Neural-network predictions:

crystal  space group  system  theory  remark  result
orthorhombic BaBr2(100)/hexagonal MoS2(0001) stack  -  -  ML-r2SCAN+rVV10  this method failed a lab check  work of interfacial separation 0.17 J m⁻²
(111) MgErS2 surface  Fd-3m, No. 227  -  ML-r2SCAN meta-GGA  -  γ_surf 0.81 J m⁻²
Ba2NiUO6  C2/c  Ni migration by the interstitial mechanism, charge: 2, path: the easiest  ML-r2SCAN on a learned potential's paths  -  E_m 1.04 eV
(110) In5Y4S13 surface  Pbam, No. 55  -  ML-DFT (PBEsol)  -  electron work function 4.68 eV
NbTiSrTl5S8  P2_12_12_1, No. 19  -  ML-r2SCAN+rVV10  -  G-modulus 9.6 GPa
CrNb2O6  P42/mnm  (110) surface  ML-RPBE  -  chlorine adsorption energy calculated with the RPBE functional -1.03 eV
SrSnO3/BiInO3, (001) orientation, at the in-plane lattice constant of PbZr0.75Sn0.25O3  -  -  an ML model of a dielectric-dependent hybrid + SOC  this method failed a lab check  valence band offset E_v(SrSnO3) − E_v(BiInO3) -1.25 eV
metallic silver  P6_3/mmc, No. 194  S at infinite dilution  ML-r2SCAN meta-GGA  -  enthalpy of solution from the pure element 0.35 eV